Approximate values from a learned model for known or invented materials.

formula; symmetry; case; functional; remark; result
glassy As22Te35Se43 (at.%); -; -; ML-HSE06; a learned potential made the glass; estimated energy gap excluding band tails 1.6 eV
Mo3S7(11-2) surface; C2; from the bulk band edges; ML-r²SCAN+rVV10; -; valence band maximum below the vacuum level 5.6 eV
Fm-3m HfO2 (110) on F-43m AlP (110); -; -; ML-r²SCAN+rVV10; this method failed a lab check; work of separation 1.6 J/m^2
Co2CrSi; Fm-3m; -; ML-r2SCAN; -; average linear thermal expansivity at T = 300 K 8 ×10⁻⁶ K⁻¹
Ti9Al5Ga2Co2; Cmmm; -; ML-r2SCAN; -; intrinsic resistivity at 300 K 72 micro-ohm cm
Li2Sc2HfS6; C2/m; Sc on Hf's site; ML-HSE06; further charges may be stable; (0/-1) acceptor level above the valence band 0.1 eV
Ba3Ca3Pb2O8; P4/mmm; (210) surface; ML-r2SCAN; -; surface energy 0.6 J/m^2
Cs8Sc3PoIr9; P-62m; -; ML-r2SCAN; -; intrinsic resistivity at 300 K 53 micro-ohm cm
C impurity in HCP Co at T = 450 K; -; -; ML-r2SCAN; -; GB segregation free energy -0.6 eV
NaIn(CO3)2; P-1; -; ML-r²SCAN+rVV10; -; K_0 75 GPa
TiC (100)/1L-Bi2Te3; -; -; ML-r²SCAN+rVV10 with HSE06 band edges; this method failed a lab check; electron Schottky barrier -0.5 eV
Ba10Zn2Cd21O33; Pm; K replacing Ba (KBa); ML-HSE06; further charges may be stable; (+1/0) donor level above the valence band 0.1 eV